Estimates, from a fitted model

# ML-estimated energy gap [electronvolts]; ML-estimated highest Raman-active frequency [cm^-1]; ML-estimated Debye temperature [kelvin]
rhombohedral SrCo₂SnS₆ (R3, rhombohedral) is 1.05 380 265
cubic Cs₂AgBiBr₅.₅₈I₀.₄₂ (Fm3̄m, cubic) is 2.19 180 134
LuSeF is 3.07 350 260
AuSn₅Te₈ is 0.39 150 160
RbTb2Ag3Se5 is 1.71 200 198
orthorhombic KYGe₀.₅Si₀.₅Se₄ (P2₁2₁2₁, orthorhombic) is 2.41 420 198
Na₂ZnSn₀.₂Si₀.₈S₄ is 3.22 540 274
Rb₀.₀₆Na₀.₉₄N₂H₅ is 4.09 3600 384